formula & space group & system & theory & result \\
\hline
trigonal HgSe & P3₂21 & Na interstitial (Naᵢ) & ML-r2SCAN+rVV10, against HSE06's band edges & energy separation between the deepest defect level and the nearest band edge 0.160 eV \\
monoclinic Cs₃La₂PuS₆ & C2/m & - & ML-hybrid DFT (HSE06) & estimated smallest direct gap 2.76 eV \\
CsHgScCl6 & Pc & - & ML-r2SCAN+rVV10 & transverse elastic wave velocity v_t 1.39 km/s \\
monoclinic Zr₂PdGe & P2₁/m & - & ML-DFT (r2SCAN) & bulk modulus of elasticity 136 GPa \\